Output of a DFT surrogate for real and hypothetical materials:

Q: What does ML-r2SCAN meta-GGA give for orthorhombic Al₇Cu₅Th (Imm2, No. 44)?
A: The reflectance at a wavelength of 550 nm is 63.6 %.

Task: estimate the ML-r2SCAN meta-GGA result for trigonal Ga₂Rh₂YLa (P-3m1, No. 164).
Answer: reflectance at a wavelength of 550 nm 55.1 %